Q: What does ML-DFT-r2SCAN give for a (010) slab of monoclinic slaked lime [P2$_1$/c] (from the bulk band edges)?
A: The ionization energy is 5.67 eV.

Task: estimate the ML-r2SCAN with hybrid band edges result for amorphous La0.6Zr0.4O1.7 on GaN (remark: a learned potential made the glass; this method failed a lab check).
Answer: electron barrier 1.72 eV